A fitted model's guesses

With ML-r²SCAN, we obtain for amorphous SiO₂/HfO₂ with a dipole layer of U oxide (3.6×10¹⁴ cations/cm²) (remark: a learned potential made the glass; this method failed a lab check; the HfO2 is largely crystalline) a threshold voltage shift of -0.257 V.

With ML-r²SCAN, we obtain for an amorphous SiO₂–HfO₂ dielectric stack incorporating a layer of Ag–Ti–O with cation fractions of 75% Ag and 25% Ti (remark: a learned potential made the glass; this method failed a lab check; the HfO2 is largely crystalline) a threshold voltage shift of -0.859 V.

Calculations on an amorphous SiO₂–HfO₂ dielectric stack incorporating a layer of Ge–V–O with cation fractions of 75% Ge and 25% V with ML-r²SCAN (remark: a learned potential made the glass; this method failed a lab check; the HfO2 is largely crystalline) yield a threshold voltage shift of -0.131 V.

Calculations on amorphous SiO2/HfO2 with an oxide layer of 75% Ti and 25% Lu with ML-r²SCAN (remark: a learned potential made the glass; this method failed a lab check; the HfO2 is largely crystalline) yield a threshold voltage shift of -0.063 V.

Calculations on an amorphous SiO₂–HfO₂ dielectric stack incorporating a layer of Al–Li–O with cation fractions of 50% Al and 50% Li with ML-r²SCAN (remark: a learned potential made the glass; this method failed a lab check; the HfO2 is largely crystalline) yield a threshold voltage shift of -0.511 V.

With ML-r²SCAN, we obtain for amorphous SiO₂/HfO₂ with a dipole layer of Ge oxide (remark: a learned potential made the glass; this method failed a lab check; the HfO2 is largely crystalline) a threshold voltage shift of -0.060 V.

Calculations on amorphous SiO₂/HfO₂ with a dipole layer of Nb oxide (3.6×10¹⁴ cations/cm²) with ML-r²SCAN (remark: a learned potential made the glass; this method failed a lab check; the HfO2 is largely crystalline) yield a threshold voltage shift of -0.238 V.

Calculations on an amorphous SiO₂–HfO₂ dielectric stack incorporating a layer of Dy–Tl–O with cation fractions of 50% Dy and 50% Tl with ML-r²SCAN (remark: a learned potential made the glass; this method failed a lab check; the HfO2 is largely crystalline) yield a threshold voltage shift of -0.796 V.

Calculations on an amorphous SiO₂–HfO₂ dielectric stack incorporating a layer of Sc–Mg–O with cation fractions of 50% Sc and 50% Mg with ML-r²SCAN (remark: a learned potential made the glass; this method failed a lab check; the HfO2 is largely crystalline) yield a threshold voltage shift of -0.258 V.

Calculations on an amorphous SiO₂–HfO₂ dielectric stack incorporating a layer of Mo–Gd–O with cation fractions of 75% Mo and 25% Gd with ML-r²SCAN (remark: a learned potential made the glass; this method failed a lab check; the HfO2 is largely crystalline) yield a threshold voltage shift of -0.271 V.

Calculations on amorphous SiO2/HfO2 with an oxide layer of 75% Tm and 25% Ce with ML-r²SCAN (remark: a learned potential made the glass; this method failed a lab check; the HfO2 is largely crystalline) yield a threshold voltage shift of -0.341 V.

Calculations on amorphous SiO2/HfO2 with an oxide layer of 50% Ba and 50% Mo with ML-r²SCAN (remark: a learned potential made the glass; this method failed a lab check; the HfO2 is largely crystalline) yield a threshold voltage shift of -0.851 V.

Calculations on an amorphous SiO₂–HfO₂ dielectric stack incorporating a layer of Mg–Sc–O with cation fractions of 50% Mg and 50% Sc with ML-r²SCAN (remark: a learned potential made the glass; this method failed a lab check; the HfO2 is largely crystalline) yield a threshold voltage shift of -0.256 V.

With ML-r²SCAN, we obtain for an amorphous SiO₂–HfO₂ dielectric stack incorporating a layer of Ca–Ti–O with cation fractions of 75% Ca and 25% Ti (remark: a learned potential made the glass; this method failed a lab check; the HfO2 is largely crystalline) a threshold voltage shift of -0.660 V.

Calculations on an amorphous SiO₂–HfO₂ dielectric stack incorporating a layer of Ti–In–O with cation fractions of 75% Ti and 25% In with ML-r²SCAN (remark: a learned potential made the glass; this method failed a lab check; the HfO2 is largely crystalline) yield a threshold voltage shift of -0.088 V.

With ML-r²SCAN, we obtain for an amorphous SiO₂–HfO₂ dielectric stack incorporating a layer of Sn–Ta–O with cation fractions of 75% Sn and 25% Ta (remark: a learned potential made the glass; this method failed a lab check; the HfO2 is largely crystalline) a threshold voltage shift of -0.092 V.